Formula  Symmetry  Case  Functional  Remark  Result
LiSnTeSe  R-3m  -  ML-r²SCAN+rVV10  -  incompressibility 32 GPa
Rb2HfI6  Fm-3m  -  ML-r²SCAN+rVV10  -  effective mass of a hole (m*h) 1.0 m0
Ba4Au5Ge3  Cm  (010) slab  ML-r2SCAN  -  adsorption energy E_ads of H at the r2SCAN level -0.4 eV
amorphous Al2Ti2O7 on Ge7Sn  -  -  ML-r²SCAN with hybrid band edges  a learned potential made the glass; this method failed a lab check  electron tunneling barrier 2.0 eV
Y3Cu7Si4  C2/m  -  ML-r2SCAN  -  incompressibility 117 GPa
amorphous Ga0.6Sc0.4O1.5 on monolayer WSe2  -  -  ML-r²SCAN with hybrid band edges  a learned potential made the glass; this method failed a lab check  electron tunneling barrier 0.6 eV
Ba2P3I  C2/c  -  ML-HSE06 with spin-orbit coupling where it matters, averaged at 300 K, over all directions  -  average hole effective mass (HSE06) 1.3 m0
melt-quenched amorphous Zr0.55Ta0.31Si0.14O2.16  -  -  ML-r²SCAN+rVV10  a learned potential made the glass  density 5.9 g/cm^3
FrRhF4  Cmc21  -  ML-r2SCAN  -  effective mass of a hole (m*h) 9 m0
tungsten(110)–single-layer α-In2Se3 (octahedral indium down) interface  -  -  ML-r²SCAN+rVV10  -  rigid work of separation 5.2 J/m²
film of scandium trialuminide on O-terminated diamond(001)  -  -  ML-r2SCAN  -  energy per unit interface area -4.6 J/m²
Mg2TaMoO6  P2_1/m  (001) slab, from the bulk band edges  ML-r²SCAN+U  -  valence band maximum below the vacuum level 4.9 eV
interface between crystalline Mo3NbN4 and a-Al2O3  -  -  ML-r2SCAN  a learned potential made the glass; this method failed a lab check  Φm,eff 3.6 eV
Al0.875Ga0.125As0.5Sb0.5/AlxGa1−xSb (x = 0.0625) heterojunction (substrate: InAs(001))  -  -  ML-HSE06 + SOC  this method failed a lab check  valence band offset of the first layer with respect to the second layer -0.6 eV
MgTi2Ir2CuGe2  P-4m2  -  ML-r2SCAN  -  estimated bandgap energy 0.0 eV
In0.125Al0.25Ga0.625Sb/In0.3125Al0.6875As0.3125P0.6875 on InP(001)  -  -  ML-HSE06 + SOC  this method failed a lab check  conduction band offset of the second layer with respect to the first layer -0.3 eV